According to ML-r²SCAN, wurtzite-derived Zn3WN4 has an average energy of the polar longitudinal-optic modes of 69.1 meV.

At the ML-r²SCAN level, orthorhombic Rb2Na4SnAu2O6 (Pnnm, No. 58) shows an average energy of the polar longitudinal-optic modes of 34.1 meV.

At the ML-r²SCAN level, hexagonal Ba2Mg2As2O (P63/mmc, No. 194) shows an average energy of the polar longitudinal-optic modes of 27.8 meV.

At the ML-r²SCAN level, Dy3AlO6 (R-3) shows an average energy of the polar longitudinal-optic modes of 75.2 meV.